Rough figures, taken from calculations and perturbed at random.

The entry for PdS(110) deposited on RuSi(110) records the approximate r2SCAN+rVV10 W_sep as 2.18 J m⁻².
For a system consisting of AlInAs₂(100) [zincblende (110)] deposited on LiB₃O₅(100), the approximate r2SCAN+rVV10 W_sep is 0.80 J m⁻².
The approximate r2SCAN+rVV10 functional places the W_sep for Mo₂C(010) deposited on V₃Si(110) at 6.12 J m⁻².
The approximate r2SCAN+rVV10 W_sep for RbPrSe₂(10-14) deposited on Si(110) is about 0.52 J m⁻².
For the W_sep for HgCdTe₂(100) [zincblende (110)] deposited on Ag₂BaSnS₄(001), the approximate r2SCAN+rVV10 value is 0.5 J m⁻².
For the W_sep for Pnma TiSi(001) on F-43m CdSe(110) (remark: this method failed a lab check: work of separation), the approximate r2SCAN+rVV10 value is about 0.8 J m⁻².
What does approximate r2SCAN+rVV10 give for the W_sep of TmIn₃(111) deposited on cubic ZrO₂(111) (remark: this method failed a lab check: work of separation)? about 0.99 J m⁻².
The approximate r2SCAN+rVV10 functional places the W_sep for CuAu(101) deposited on Ru₂B₃(10-12) at 3.35 J m⁻².
For the W_sep of Pa(112) deposited on NbSb₂(10-1), approximate r2SCAN+rVV10 yields about 2.7 J m⁻².
The approximate r2SCAN+rVV10 result for the W_sep of the ilmenite-type MgTiO₃(0001)/Ag(111) interface (remark: this method failed a lab check: a work of adhesion's change between two substrates) is 0.06 J m⁻².
The approximate r2SCAN+rVV10 W_sep for P63/mmc Tc(10-10) on Cmc21 SrBi2Ta2O9(110) (remark: this method failed a lab check: work of separation) is 2.1 J m⁻².
Method: approximate r2SCAN+rVV10; property: W_sep; structure: AlInP₂(112) [zincblende (110)] deposited on BAs(110); value: about 0.85 J m⁻².
The predicted W_sep for Pna21 CdP2(100) on P-43m Cu3TaTe4(100), using approximate r2SCAN+rVV10, is 0.6 J m⁻².
In this work, the W_sep for R-3 Ba2BiSbO6(10-14) on F-43m BeSe(110) at the approximate r2SCAN+rVV10 level is 2.05 J m⁻².
Entry for the Hf-ended orthorhombic perovskite-type SrHfO₃(101)/Rh(001) interface (remark: this method failed a lab check: a work of adhesion's change between two substrates): approximate r2SCAN+rVV10 W_sep = about 2.3 J m⁻².
According to approximate r2SCAN+rVV10, the W_sep for the N-ended TaN(0001) (tungsten carbide type)/Cu(001) interface equals about 3.0 J m⁻².
The W_sep obtained with approximate r2SCAN+rVV10 for Nb₃Sn(111) deposited on CeO₂(111) (remark: this method failed a lab check: work of separation) is 2.4 J m⁻².
